# Predictions of a model fitted to DFT for known or invented materials (not simulated directly)

We ran ML-HSE06 with spin–orbit coupling on Zn0.5625Cd0.25Mg0.1875Te/In0.125Ga0.875As0.4375Sb0.5625 on GaSb(001) (remark: this method failed a lab check) and found that its conduction band offset ΔEc (positive if lower in the first layer) is -0.93 eV.
We ran ML-HSE06 with spin–orbit coupling on the gallium arsenide/silicon interface, strained to AlAs₀.₈₇₅P₀.₁₂₅ (001) (remark: this method failed a lab check) and found that its conduction band offset ΔEc (positive if lower in the first layer) is -0.61 eV.
When the GaAsSb (25% Sb)/Al₀.₅Ga₀.₅As₀.₃₇₅Sb₀.₆₂₅ interface, strained to InP (001) is calculated with ML-HSE06 with spin–orbit coupling (remark: this method failed a lab check), the conduction band offset ΔEc (positive if lower in the first layer) is 0.72 eV.
We ran ML-HSE06 with spin–orbit coupling on In0.125Al0.875P/GaP on InP(001) (remark: this method failed a lab check) and found that its conduction band offset ΔEc (positive if lower in the first layer) is -0.01 eV.
When the ZnCdSe (37.5% Zn)/Al₀.₆₂₅Ga₀.₃₇₅As₀.₄₃₇₅Sb₀.₅₆₂₅ interface, strained to InP (001) is calculated with ML-HSE06 with spin–orbit coupling (remark: this method failed a lab check), the conduction band offset ΔEc (positive if lower in the first layer) is 1.01 eV.
When the InGaAs (43.75% In)/zinc selenide interface, strained to InP (001) is calculated with ML-HSE06 with spin–orbit coupling (remark: this method failed a lab check), the conduction band offset ΔEc (positive if lower in the first layer) is 0.56 eV.
We ran ML-HSE06 with spin–orbit coupling on the GaAsP (12.5% P)/indium phosphide interface, strained to In₀.₅Ga₀.₅As (001) (remark: this method failed a lab check) and found that its conduction band offset ΔEc (positive if lower in the first layer) is 0.02 eV.
When the Zn₀.₁₂₅Mg₀.₈₇₅S₀.₃₁₂₅Se₀.₆₈₇₅/GaPSb (43.75% Sb) interface, strained to InP (110) is calculated with ML-HSE06 with spin–orbit coupling (remark: this method failed a lab check), the conduction band offset ΔEc (positive if lower in the first layer) is -0.31 eV.
We ran ML-HSE06 with spin–orbit coupling on the CdSTe (25% Te)/Zn₀.₅Cd₀.₅S₀.₉₃₇₅Se₀.₀₆₂₅ interface, strained to GaAs (001) (remark: this method failed a lab check) and found that its conduction band offset ΔEc (positive if lower in the first layer) is 0.37 eV.
When the In₀.₁₂₅Ga₀.₈₇₅As₀.₉₃₇₅P₀.₀₆₂₅/In₀.₁₈₇₅Ga₀.₈₁₂₅As₀.₃₁₂₅P₀.₆₈₇₅ interface, strained to GaAs (001) is calculated with ML-HSE06 with spin–orbit coupling (remark: this method failed a lab check), the conduction band offset ΔEc (positive if lower in the first layer) is 0.31 eV.
When Si0.9375Ge0.0625/MgS on Si(001) is calculated with ML-HSE06 with spin–orbit coupling (remark: this method failed a lab check), the conduction band offset ΔEc (positive if lower in the first layer) is 0.58 eV.
We ran ML-HSE06 with spin–orbit coupling on the In₀.₆₈₇₅Ga₀.₃₁₂₅As₀.₅₆₂₅P₀.₄₃₇₅/InAsP (81.25% P) interface, strained to In₀.₈₁₂₅Al₀.₁₈₇₅As (001) (remark: this method failed a lab check) and found that its conduction band offset ΔEc (positive if lower in the first layer) is 0.15 eV.
We ran ML-HSE06 with spin–orbit coupling on the In₀.₃₇₅Ga₀.₆₂₅As₀.₇₅P₀.₂₅/In₀.₈₇₅Ga₀.₁₂₅As₀.₆₈₇₅P₀.₃₁₂₅ interface, strained to In₀.₂₅Ga₀.₇₅As (001) (remark: this method failed a lab check) and found that its conduction band offset ΔEc (positive if lower in the first layer) is -0.21 eV.
We ran ML-HSE06 with spin–orbit coupling on the germanium/Si₀.₄₀₆₂₅Ge₀.₅₃₁₂₅Sn₀.₀₆₂₅ interface, strained to Si₀.₇₅Ge₀.₂₅ (001) (remark: this method failed a lab check) and found that its conduction band offset ΔEc (positive if lower in the first layer) is -0.21 eV.
We ran ML-HSE06 with spin–orbit coupling on Al0.4375Ga0.5625Sb/Al0.8125Ga0.1875As on InP(001) (remark: this method failed a lab check) and found that its conduction band offset ΔEc (positive if lower in the first layer) is -0.26 eV.
When the InGaP (93.75% In)/In₀.₂₅Al₀.₀₆₂₅Ga₀.₆₈₇₅P interface, strained to GaAs₀.₅P₀.₅ (110) is calculated with ML-HSE06 with spin–orbit coupling (remark: this method failed a lab check), the conduction band offset ΔEc (positive if lower in the first layer) is 0.54 eV.